(111)-oriented tetragonal Al3Fe surface [P4/mmm]; ML-DFT-r2SCAN; γ_surf 1.41 J m⁻²
cubic Be3MgO4 [P-43m]; ML-DFT-r2SCAN; valence-band hole effective mass 2.30 m_e
(11-20)-oriented hexagonal TiLa25 surface [P63/m]; an ML model of the study of adsorption in HSE06 (starting from r2SCAN+rVV10's structures); ΔE_O* (HSE06) -3.26 eV
rhombohedral HfAl2MgN4 [R-3m]; ML-DFT-r2SCAN; B0 197 GPa
diplatinum silicide on gallium nitride (0001); ML-DFT-r2SCAN; interfacial energy 1.31 J m⁻²
Ti2TaC [C2/m]; ML-DFT-PBEsol; predicted E_gap 0.00 eV
titanium oxynitride glass (N/(N+O) = 0.08); ML-r2SCAN+rVV10 (remark: a learned potential made the glass); gravimetric density 4.01 g/cm³
monoclinic Cu11Mg6Pr2O20 [C2/m]; ML-r2SCAN+U (remark: 4f levels left out); predicted E_gap 1.22 eV
silicon (100) on a sodium telluride (110) substrate; ML-r2SCAN+rVV10 with HSE06 band edges; valence band offset ΔEv (positive if lower in the substrate) 1.46 eV
MgTa2O6 [Pnma]; ML-DFT-HSE06; high-frequency dielectric constant 4.29
monoclinic CoNi2KO6 [C2/m]; ML-r2SCAN+U; shear modulus 40.0 GPa
tin (101)/1L molybdenum ditelluride junction; ML-r2SCAN+rVV10; work per unit area to rigidly separate the interface 0.40 J m⁻²
hexagonal Al2Pt3Ca [P6/mmm], V_Ca⁰, Ca-rich; ML-DFT-r2SCAN; formation enthalpy 3.24 eV
monoclinic MoFePb2O6 [C2/m]; ML-r2SCAN+U; predicted E_gap 0.80 eV
molybdenum disilicide (101) on cadmium diarsenide (100); ML-r2SCAN+rVV10 with HSE06 band edges (remark: this method failed a lab check); Schottky barrier to the conduction band 0.07 eV
WNi4 on beryllium telluride (001); ML-DFT-r2SCAN; interfacial energy 1.35 J m⁻²
Si0.84375Ge0.15625/Si0.5Ge0.5 on Ge(110); ML-HSE06 + spin-orbit coupling (remark: this method failed a lab check); conduction band offset ΔEc (positive if lower in the first layer) 0.23 eV
(001)-oriented tetragonal FeY2 surface [I4/mmm]; ML-DFT-r2SCAN; γ_surf 0.73 J m⁻²
thallium in aluminum at 700 K; ML-DFT-r2SCAN; segregation free energy at grain boundaries (ΔF_seg) -0.75 eV
monoclinic V2NbBa3O9 [Cm]; ML-r2SCAN+U; predicted E_gap 0.66 eV
platinum manganese (101)/tetragonal zirconia (101) junction; ML-r2SCAN+rVV10 (remark: this method failed a lab check); work per unit area to separate the interface into two free surfaces 1.47 J m⁻²
KTa0.25Sb0.75O3/KTaO3 on KTaO3(001); an ML model of a dielectric-dependent hybrid + spin-orbit coupling (remark: this method failed a lab check); conduction band offset ΔEc (positive if lower in the first layer) 1.05 eV
orthorhombic Sc2MnTeO8 [Cmmm]; ML-r2SCAN+U and HSE06; high-frequency dielectric constant 4.85
MoP on InP(001); ML-DFT-r2SCAN; interfacial energy 1.25 J m⁻²